Properties predicted by machine learning for materials that may not exist:

- AlN(000-1) with an InP3 overlayer: ML-DFT-r2SCAN interface energy 1.96 J/m²
- Si(110) with a ScH2 overlayer: ML-DFT-r2SCAN interface energy 0.74 J/m²
- Sc2Sb on ZnO(10-10): ML-DFT-r2SCAN interface energy -4.75 J/m²
- Ti4P3 on Si(110), with segregated B: ML-DFT-r2SCAN interface energy 1.04 J/m²
- CrB on H-terminated diamond(111): ML-DFT-r2SCAN interface energy 2.49 J/m²
- β-Ga2O3(100) with a RhGe overlayer: ML-DFT-r2SCAN interface energy 1.83 J/m²
- InGaP2(110) with a ScAu overlayer: ML-DFT-r2SCAN interface energy -0.27 J/m²
- BeTe(001) with a Zr2Ag overlayer: ML-DFT-r2SCAN interface energy 0.02 J/m²
- AlP(001) with a PtSi overlayer: ML-DFT-r2SCAN interface energy 0.74 J/m²
- Pd2Ge on AlN(10-10): ML-DFT-r2SCAN interface energy 2.42 J/m²
- Li on InGaP2(001): ML-DFT-r2SCAN interface energy -2.67 J/m²
- 4H-SiC(000-1) with a PtSi overlayer: ML-DFT-r2SCAN interface energy 1.34 J/m²
- Sr on In2AsP(001): ML-DFT-r2SCAN interface energy -3.03 J/m²
- β-Ga2O3(-201) with an ErH2 overlayer: ML-DFT-r2SCAN interface energy -4.56 J/m²
- GaN(000-1) with an ErS overlayer: ML-DFT-r2SCAN interface energy 0.66 J/m²
- AlN(10-10) with a RuO2 overlayer: ML-DFT-r2SCAN interface energy -1.38 J/m²